These calculated values have been blurred a little, so none is exact.

At the approximate r2SCAN level, the segregation energy (from the interior of In0.5Al0.5As) for In$_{0.5}$Al$_{0.5}$As on InP(001) with Cu incorporated interstitially at the interface (at a coverage of 1.43 × 10¹⁴ atoms cm⁻²) is 0.00 eV.
The value we adopt for the approximate r2SCAN segregation energy (from the interior of Ge) of Si$_{0.5}$Ge$_{0.5}$ on Ge(001) with a substitutional As impurity (Ge or Si site) at the interface (at a coverage of 1.55 × 10¹⁴ atoms cm⁻²) (remark: the alloy is an ordered stand-in) is -0.15 eV.
With the approximate r2SCAN functional, the segregation energy (from the interior of Si) for the GaP/Si(001) heterojunction with Bi replacing an interfacial Si atom (at a coverage of 1.69 × 10¹⁴ atoms cm⁻²) works out to about 0.1 eV.
Using approximate HSE06, we find that the segregation energy (from the interior of Si) for Br in an interfacial interstitial site of the Ge-on-Si(110) heterostructure (at a coverage of 1.59 × 10¹⁴ atoms cm⁻²) (remark: another sort of site lies lower) is about -0.25 eV.
Result for Br in an interfacial interstitial site of the Ge-on-Si(001) heterostructure (at a coverage of 0.84 × 10¹⁴ atoms cm⁻²), approximate r2SCAN level, segregation energy (from the interior of Ge): -0.1 eV.
Note that the approximate r2SCAN segregation energy (from the interior of Si0.5Ge0.5) for Tl in place of Ge or Si at the interface of Si0.5Ge0.5 on Si(111) (0.65×10¹⁴ per cm²) (remark: the alloy is an ordered stand-in) is about -0.01 eV.
The approximate r2SCAN functional places the segregation energy (from the interior of Si) for the GaP/Si(001) heterojunction with Zn replacing an interfacial Si atom (at a coverage of 0.84 × 10¹⁴ atoms cm⁻²) at about -1.35 eV.
The entry for Ge substituting for Al or Ga at the AlAs/GaAs(001) interface (at a coverage of 1.56 × 10¹⁴ atoms cm⁻²) records the approximate r2SCAN segregation energy (from the interior of AlAs) as 0.0 eV.
For reference, the approximate r2SCAN segregation energy (from the interior of Si0.5Ge0.5) for Al in place of Ge or Si at the interface of Si0.5Ge0.5 on Ge(001) (1.55×10¹⁴ per cm²) (remark: the alloy is an ordered stand-in) is about -0.2 eV.
Modelling Si in place of Al or Ga at the interface of AlAs on GaAs(001) (1.56×10¹⁴ per cm²) with approximate HSE06, one finds that the segregation energy (from the interior of AlAs) is 0.0 eV.
For Cl in an interfacial interstitial site of the Si$_{0.75}$Ge$_{0.25}$/Si(110) heterostructure (at a coverage of 0.6 × 10¹⁴ atoms cm⁻²) (remark: the alloy is an ordered stand-in), the segregation energy (from the interior of Si) expected from approximate r2SCAN is -0.10 eV.
Entry for Zn_Al, Zn_Ga or Zn_In at the In$_{0.5}$Al$_{0.5}$P/In$_{0.5}$Ga$_{0.5}$P(001) interface (at a coverage of 1.55 × 10¹⁴ atoms cm⁻²): approximate HSE06 segregation energy (from the interior of In0.5Ga0.5P) = about -0.04 eV.
The table lists the approximate r2SCAN segregation energy (from the interior of Si0.25Ge0.75) for the Ge/Si$_{0.25}$Ge$_{0.75}$(001) heterojunction with an interfacial Ge or Si atom replaced by B (at a coverage of 1.59 × 10¹⁴ atoms cm⁻²) (remark: the alloy is an ordered stand-in) as about -0.14 eV.
Within the approximate r2SCAN approximation, the segregation energy (from the interior of Si) for Be_Ge or Be_Si at the Si$_{0.5}$Ge$_{0.5}$/Si(001) interface (at a coverage of 1.69 × 10¹⁴ atoms cm⁻²) (remark: the alloy is an ordered stand-in) takes the value -0.6 eV.
[approximate r2SCAN] The segregation energy (from the interior of InP) for S substituting for As or P at the In$_{0.5}$Al$_{0.5}$As/InP(001) interface (at a coverage of 1.43 × 10¹⁴ atoms cm⁻²) is -0.01 eV.
For the segregation energy (from the interior of Si0.75Ge0.25) for As_Ge or As_Si at the Si$_{0.75}$Ge$_{0.25}$/Si(110) interface (at a coverage of 1.19 × 10¹⁴ atoms cm⁻²) (remark: the alloy is an ordered stand-in), the approximate r2SCAN value is about 0.07 eV.
